# Learned estimates of DFT results for known or invented materials

Within ML-HSE06 + SOC, the interface of InxAl1−xP (x = 0.8125) with In0.25Al0.4375Ga0.3125Sb, coherently strained to (001)-oriented InP (remark: this method failed a lab check) is found to have a barrier height for holes going from In0.8125Al0.1875P to In0.25Al0.4375Ga0.3125Sb of -1.25 eV.

the interface of CdSe with Al0.625Ga0.375As0.8125Sb0.1875, coherently strained to (001)-oriented GaSb was studied in ML-HSE06 + SOC (remark: this method failed a lab check), where its barrier height for holes going from CdSe to Al0.625Ga0.375As0.8125Sb0.1875 equals -0.98 eV.

Within ML-HSE06 + SOC, Hg0.125Cd0.875S0.875Se0.125/In0.9375Ga0.0625As0.1875P0.8125 on InP(110) (remark: this method failed a lab check) is found to have a barrier height for holes going from Hg0.125Cd0.875S0.875Se0.125 to In0.9375Ga0.0625As0.1875P0.8125 of -0.81 eV.

the interface of In0.0625Al0.9375As0.0625P0.9375 with GaAs1−xSbx (x = 0.4375), coherently strained to (110)-oriented InP was studied in ML-HSE06 + SOC (remark: this method failed a lab check), where its barrier height for holes going from In0.0625Al0.9375As0.0625P0.9375 to GaAs0.5625Sb0.4375 equals -1.00 eV.

the interface of Zn0.625Cd0.375S0.9375Te0.0625 with In0.25Al0.75As0.75P0.25, coherently strained to (001)-oriented AlAs0.875P0.125 was studied in ML-HSE06 + SOC (remark: this method failed a lab check), where its barrier height for holes going from Zn0.625Cd0.375S0.9375Te0.0625 to In0.25Al0.75As0.75P0.25 equals -0.78 eV.

Within ML-HSE06 + SOC, ZnSe/In0.8125Al0.1875P on AlAs0.625Sb0.375(001) (remark: this method failed a lab check) is found to have a barrier height for holes going from ZnSe to In0.8125Al0.1875P of -0.23 eV.

Within ML-HSE06 + SOC, the interface of Si1−xGex (x = 0.75) with Si1−xGex (x = 0.40625), coherently strained to (110)-oriented Ge (remark: this method failed a lab check) is found to have a barrier height for holes going from Si0.25Ge0.75 to Si0.59375Ge0.40625 of 0.20 eV.

Within ML-HSE06 + SOC, the interface of In0.125Ga0.875As0.375Sb0.625 with In0.4375Ga0.5625As0.125Sb0.875, coherently strained to (110)-oriented GaSb (remark: this method failed a lab check) is found to have a barrier height for holes going from In0.125Ga0.875As0.375Sb0.625 to In0.4375Ga0.5625As0.125Sb0.875 of -0.19 eV.

the interface of GaAs1−xSbx (x = 0.625) with ZnxMg1−xSe (x = 0.875), coherently strained to (110)-oriented Al0.375Ga0.625P was studied in ML-HSE06 + SOC (remark: this method failed a lab check), where its barrier height for holes going from GaAs0.375Sb0.625 to Zn0.875Mg0.125Se equals 1.90 eV.

Within ML-HSE06 + SOC, the interface of InxGa1−xAs (x = 0.5) with InxGa1−xAs (x = 0.125), coherently strained to (001)-oriented AlSb (remark: this method failed a lab check) is found to have a barrier height for holes going from In0.5Ga0.5As to In0.125Ga0.875As of -0.13 eV.

GaAs0.4375P0.5625/In0.0625Al0.1875Ga0.75P on AlP(110) was studied in ML-HSE06 + SOC (remark: this method failed a lab check), where its barrier height for holes going from GaAs0.4375P0.5625 to In0.0625Al0.1875Ga0.75P equals 0.44 eV.

Within ML-HSE06 + SOC, the interface of InP with Al0.3125Ga0.6875As0.8125Sb0.1875, coherently strained to (001)-oriented InP (remark: this method failed a lab check) is found to have a barrier height for holes going from InP to Al0.3125Ga0.6875As0.8125Sb0.1875 of -0.57 eV.